Q: What does ML-r2SCAN with HSE06 band edges give for Ta2B on SiGe(001) (remark: this method failed a lab check)?
A: The n-type Schottky barrier is 0.56 eV.

Q: What does ML-r2SCAN with HSE06 band edges give for Hf2Pd on a ZnTe (110) substrate (remark: this method failed a lab check)?
A: The n-type Schottky barrier is 0.87 eV.

Task: estimate the ML-r2SCAN with HSE06 band edges result for HfPt3 on diamond(110) (remark: this method failed a lab check).
Answer: n-type Schottky barrier 4.20 eV

Task: estimate the ML-r2SCAN with HSE06 band edges result for HfOs on a CdZnTe2 (001) substrate (remark: this method failed a lab check).
Answer: n-type Schottky barrier 0.74 eV

Task: estimate the ML-r2SCAN with HSE06 band edges result for VRh on a ZnS (110) substrate (remark: this method failed a lab check).
Answer: n-type Schottky barrier 1.24 eV

Q: What does ML-r2SCAN with HSE06 band edges give for RuGa on an AlN (000-1) substrate (remark: this method failed a lab check)?
A: The n-type Schottky barrier is 3.19 eV.

Q: What does ML-r2SCAN with HSE06 band edges give for WIr3 on a diamond (100) substrate (remark: this method failed a lab check)?
A: The n-type Schottky barrier is 4.45 eV.

Q: What does ML-r2SCAN with HSE06 band edges give for AuPb2 on a ZnSe (001) substrate (remark: this method failed a lab check)?
A: The n-type Schottky barrier is 1.18 eV.

Task: estimate the ML-r2SCAN with HSE06 band edges result for Ti3Ga on an AlN (0001) substrate (remark: this method failed a lab check).
Answer: n-type Schottky barrier 2.80 eV

Q: What does ML-r2SCAN with HSE06 band edges give for Zr3Ir on O-terminated diamond(110) (remark: this method failed a lab check)?
A: The n-type Schottky barrier is 3.41 eV.

Q: What does ML-r2SCAN with HSE06 band edges give for Mo2C on an InAs (100) substrate (remark: this method failed a lab check)?
A: The n-type Schottky barrier is -0.43 eV.

Task: estimate the ML-r2SCAN with HSE06 band edges result for ScRe2 on InP(110) (remark: this method failed a lab check).
Answer: n-type Schottky barrier 0.20 eV